Estimated by a model fitted to DFT

Calculations on Fd-3m ScNi2(111) on R-3m Sb2Te3(0001) with ML-estimated r2SCAN+rVV10 (remark: this method failed a lab check: work of separation) yield a separation work of 2.18 J/m2.
Calculations on Hf(0001)/InTaO4(−111) with ML-estimated r2SCAN+rVV10 (remark: this method failed a lab check: a work of adhesion's change between two substrates) yield an ideal work of separation (W_sep) of 3.32 J/m2.
With ML-estimated r2SCAN+rVV10, we obtain for Pm-3n W(110) on Fm-3m PbSe(110) (remark: this method failed a lab check: work of separation) a separation work of 2.23 J/m2.
Calculations on Fm-3m Pd(111) deposited on Pmmn RuB2(100) with ML-estimated r2SCAN+rVV10 yield a separation work of 4.35 J/m2.
With ML-estimated r2SCAN+rVV10, we obtain for R-3m KHoS2(10-14) deposited on Fm-3m HgF2(110) a separation work of 1.42 J/m2.
With ML-estimated r2SCAN+rVV10, we obtain for R-3c Zr3O(10-11) deposited on Pbcn Mo2C(010) a separation work of 4.48 J/m2.
Calculations on Im-3m Ta(110) deposited on Pm-3m ScRh3(111) with ML-estimated r2SCAN+rVV10 yield a separation work of 5.13 J/m2.
With ML-estimated r2SCAN+rVV10, we obtain for Fm-3m PtIn2(111) deposited on P6/mmm ThIr5(0001) a separation work of 3.14 J/m2.
With ML-estimated r2SCAN+rVV10, we obtain for Fm-3m Co2FeAl(111) deposited on Fm-3m Mg2Sn(111) (remark: this method failed a lab check: work of separation) a separation work of 2.3 J/m2.
With ML-estimated r2SCAN+rVV10, we obtain for P63/mmc CuS(0001) on P63/mcm Zr5Al3C(10-10) a separation work of 2.98 J/m2.
With ML-estimated r2SCAN+rVV10, we obtain for P-62m Pd2Si(10-10) on Cmcm TaB(010) a separation work of 4.44 J/m2.
With ML-estimated r2SCAN+rVV10, we obtain for F-43m BP(100) deposited on P42/mnm ZnSb2O6(100) a separation work of 3.5 J/m2.
With ML-estimated r2SCAN+rVV10, we obtain for Pm-3m ScRh3(100) deposited on Fm-3m VH2(110) a separation work of 3.92 J/m2.
Calculations on Pnma Pt2Ge3(201) deposited on P4/mmm MnPd(110) with ML-estimated r2SCAN+rVV10 yield a separation work of 2.75 J/m2.
Calculations on P-3m1 TiTe2(0001) deposited on I41/amd HfSiO4(101) with ML-estimated r2SCAN+rVV10 (remark: this method failed a lab check: work of separation) yield a separation work of 0.47 J/m2.
With ML-estimated r2SCAN+rVV10, we obtain for Fm-3m LaS(100) deposited on P63/mmc Zr(0001) a separation work of 1.85 J/m2.
Calculations on R-3m As(0001) on Cmcm AgCuS(001) with ML-estimated r2SCAN+rVV10 (remark: this method failed a lab check: work of separation) yield a separation work of 0.74 J/m2.
With ML-estimated r2SCAN+rVV10, we obtain for Cu(111)/Zr-terminated CaZrO3(010) (remark: this method failed a lab check: a work of adhesion's change between two substrates) an ideal work of separation (W_sep) of 1.28 J/m2.
Calculations on P63mc GaN(0001)A on Pmn21 Cu3PSe4(010) with ML-estimated r2SCAN+rVV10 yield a separation work of 0.94 J/m2.
With ML-estimated r2SCAN+rVV10, we obtain for P63/mmc Co(10-10) deposited on P63/mmc LaSeF(10-10) (remark: this method failed a lab check: work of separation) a separation work of 0.74 J/m2.
Calculations on I4/mmm MoSi2(110) deposited on Fm-3m HfC(100) with ML-estimated r2SCAN+rVV10 yield a separation work of 2.64 J/m2.
Calculations on R-3m CuRhO2(01-12) deposited on Fm-3m RbCl(100) with ML-estimated r2SCAN+rVV10 yield a separation work of 0.61 J/m2.
With ML-estimated r2SCAN+rVV10, we obtain for R-3m BaTiF6(01-12) deposited on Fm-3m SrF2(110) a separation work of 0.58 J/m2.
Calculations on Pm-3m ScAl3(110) deposited on I-42m V3S(110) with ML-estimated r2SCAN+rVV10 yield a separation work of 2.52 J/m2.